Mg₃P (magnesium phosphide) [I4̄]; ML-r2SCAN meta-GGA; average linear thermal expansivity at T = 300 K: 18.6 ×10⁻⁶ K⁻¹
Ba3La2Sb4 [P-1]; ML-r²SCAN and r²SCAN+rVV10; static k value: 25.1
Y(0001)–single-layer GaS interface; ML-r²SCAN+rVV10; unrelaxed work of separation W_sep: 5.50 J/m²
orthorhombic AlInN₂(010) [wurtzite (10-10)]/orthorhombic ThSe₂(100) interface; ML-r²SCAN+rVV10 (remark: this method failed a lab check); work per unit area to separate the interface into two free surfaces: 0.97 J/m²